# Properties predicted by machine learning for known or invented materials (not calculations)

orthorhombic YbRuB₄ [Cmmm]
functional: ML-r2SCAN
hyperbolic window width: 0.000 eV

orthorhombic YScHf [Cmcm]
functional: ML-r2SCAN
hyperbolic window width: 0.000 eV